crystal  space group  case  functional  κL (isotopically pure) [W/m-K]
rhombohedral Rb₃Rh₃NpS₈  R-3m  temperature: 300 K  ML-r2SCAN+rVV10  3.9